Predictions of a model fitted to DFT for real and hypothetical materials

| Formula | Method | Remark | Result |
|---|---|---|---|
| cubic CsCl (110)/cubic CsPbCl3 (100) heterointerface | ML-r2SCAN+rVV10 with HSE06 band edges | - | VBO (CsCl relative to CsPbCl3) -2.33 eV |
| scheelite-type SrZnF4 (001)/tetragonal PbClF (001) heterointerface | ML-r2SCAN+rVV10 with HSE06 band edges | - | VBO (SrZnF4 relative to PbClF) -2.39 eV |
| tetragonal Pb2ZrTiO6 (100) [perovskite (110)]/cubic ZnS (100) heterointerface | ML-r2SCAN+rVV10 with HSE06 band edges | - | VBO (Pb2ZrTiO6 relative to ZnS) -0.49 eV |
| monoclinic Cu2SiS3 (010)/tetragonal CdSnAs2 (110) heterointerface, fit 2 | ML-r2SCAN+rVV10 with HSE06 band edges | - | VBO (Cu2SiS3 relative to CdSnAs2) -0.34 eV |
| monoclinic As2Se3 (010)/rhombohedral YOF (0001) heterointerface | ML-r2SCAN+rVV10 with HSE06 band edges | - | VBO (As2Se3 relative to YOF) 1.75 eV |
| monoclinic InGa3N4 (010) [wurtzite (11-20)]/M'-type GdTaO4 (001) heterointerface | ML-r2SCAN+rVV10 with HSE06 band edges | 4f levels left out | VBO (InGa3N4 relative to GdTaO4) 1.65 eV |
| wurtzite-derived Zn2PN3 (100)/orthorhombic BaPdS2 (110) heterointerface | ML-r2SCAN+rVV10 with HSE06 band edges | - | VBO (Zn2PN3 relative to BaPdS2) -0.64 eV |
| trigonal SiO2 (10-10)/monoclinic As2Te3 (100) heterointerface | ML-r2SCAN+rVV10 with HSE06 band edges | - | VBO (SiO2 relative to As2Te3) -3.97 eV |
| Fm-3m LiI(110) on Pm-3m BaSnO3(110), fit 3 | ML-r2SCAN+rVV10 with HSE06 band edges | - | VBO (LiI relative to BaSnO3) 1.58 eV |
| tetragonal ZnSnAs2 (110)/monoclinic CuNbO3 (110) heterointerface | ML-r2SCAN+rVV10 with HSE06 band edges | - | VBO (ZnSnAs2 relative to CuNbO3) 1.28 eV |
| tetragonal InPS4 (100)/SnSe (100) [Pnma] heterointerface | ML-r2SCAN+rVV10 with HSE06 band edges | - | VBO (InPS4 relative to SnSe) -2.42 eV |
| rhombohedral double perovskite Ba2BiSbO6 (10-14)/anti-K2NiF4-type Ca4Bi2O (001) heterointerface, fit 2 | ML-r2SCAN+rVV10 with HSE06 band edges | - | VBO (Ba2BiSbO6 relative to Ca4Bi2O) -2.32 eV |
| Fm-3m CeO2(110) on Fm-3m PoO2(111) | ML-r2SCAN+rVV10 with HSE06 band edges | - | VBO (CeO2 relative to PoO2) -0.49 eV |
| orthorhombic Sb2Se3 (100)/zircon-type CaCrO4 (110) heterointerface, fit 3 | ML-r2SCAN+rVV10 with HSE06 band edges | - | VBO (Sb2Se3 relative to CaCrO4) 2.80 eV |
| tetragonal ZnF2 (110)/monoclinic TaON (100) heterointerface | ML-r2SCAN+rVV10 with HSE06 band edges | - | VBO (ZnF2 relative to TaON) -2.09 eV |
| R-3m RbHoO2(10-14) on Ia-3 Gd2O3(110) | ML-r2SCAN+rVV10 with HSE06 band edges | 4f levels left out | VBO (RbHoO2 relative to Gd2O3) 0.24 eV |
| P63/mmc InGaO3(0001) on R-3m Bi2Te3(0001) | ML-r2SCAN+rVV10 with HSE06 band edges | - | VBO (InGaO3 relative to Bi2Te3) -2.64 eV |
| Pcca BiGaO3(010) on P42/mnm SiO2(100) | ML-r2SCAN+rVV10 with HSE06 band edges | - | VBO (BiGaO3 relative to SiO2) 4.34 eV |
| monoclinic Ta2O5 (100)/orthorhombic CaSc2O4 (001) heterointerface | ML-r2SCAN+rVV10 with HSE06 band edges | - | VBO (Ta2O5 relative to CaSc2O4) -0.42 eV |
| zinc-blende BN (110)/rhombohedral ZnPdF6 (01-12) heterointerface | ML-r2SCAN+rVV10 with HSE06 band edges | - | VBO (BN relative to ZnPdF6) 2.07 eV |
| monoclinic ZnSiO3 (100)/foordite SnNb2O6 (100) heterointerface | ML-r2SCAN+rVV10 with HSE06 band edges | - | VBO (ZnSiO3 relative to SnNb2O6) -2.05 eV |
| cubic LiCl (100)/rhombohedral Al2O3 (0001) heterointerface | ML-r2SCAN+rVV10 with HSE06 band edges | - | VBO (LiCl relative to Al2O3) 0.10 eV |
| F-43m BeTe(110) on Pmn21 AgCu2PS4(010) | ML-r2SCAN+rVV10 with HSE06 band edges | - | VBO (BeTe relative to AgCu2PS4) 0.69 eV |
| rhombohedral RbDyS2 (10-14)/rhombohedral CsICl2 (01-12) heterointerface | ML-r2SCAN+rVV10 with HSE06 band edges | 4f levels left out | VBO (RbDyS2 relative to CsICl2) 1.51 eV |